1. Fe$_{3}$SiC (Cmcm): ML-PBEsol incompressibility 256 GPa
2. Y16Sn3GeB4Se8 (Pmn21): ML-r2SCAN incompressibility 75 GPa